| Compound | Space group | Theory | Optical absorption per unit volume of a small spherical particle in water between 400 and 700 nm [μm²/μm³] |
|---|---|---|---|
| Ta7TiMn2MoRu7 | I4/mmm | ML-DFT-r2SCAN | 7.51 |